Approximate values from a learned model for known or invented materials (not simulated directly):

[ML-r2SCAN meta-GGA] BiScO4 (No. 65): refractive index anisotropy (Δn) = 0.300
[ML-r2SCAN+U and HSE06] K2USbO6 (Fm-3m): refractive index anisotropy (Δn) = 0.000
[ML-HSE06 hybrid DFT] NaHSeO4 (No. 1): refractive index anisotropy (Δn) = 0.049
[ML-r2SCAN+rVV10 and HSE06] EuBr2 (No. 14): refractive index anisotropy (Δn) = 0.027
[ML-HSE06 hybrid DFT] AuYO2 (R-3m): refractive index anisotropy (Δn) = 0.125
[ML-r2SCAN meta-GGA] Ga4GeO8 (No. 12): refractive index anisotropy (Δn) = 0.075
[ML-HSE06 hybrid DFT] MgBeTe2 (No. 122): refractive index anisotropy (Δn) = 0.014
[ML-r2SCAN meta-GGA] Na4Li12Mg2Se3O19 (P-1): refractive index anisotropy (Δn) = 0.024
[ML-HSE06 hybrid DFT] NiGeO3 (No. 12): refractive index anisotropy (Δn) = 0.062
[ML-HSE06 hybrid DFT] BaSr3Gd8CuPt3O20 (No. 127): refractive index anisotropy (Δn) = 0.068
[ML-r2SCAN meta-GGA] Sr4Ti3MoO12 (C2/m): refractive index anisotropy (Δn) = 0.108
[ML-r2SCAN and HSE06] TiAuF6 (No. 2): refractive index anisotropy (Δn) = 0.175
[ML-r2SCAN and r2SCAN+rVV10] Al5BiP4 (No. 33): refractive index anisotropy (Δn) = 0.051
[ML-HSE06 hybrid DFT] NiO(OK) (No. 62): refractive index anisotropy (Δn) = 0.474
[ML-HSE06 hybrid DFT] Y3CuGeSe7 (No. 173): refractive index anisotropy (Δn) = 0.024
[ML-HSE06 hybrid DFT] BaMg2Se3 (No. 63): refractive index anisotropy (Δn) = 0.056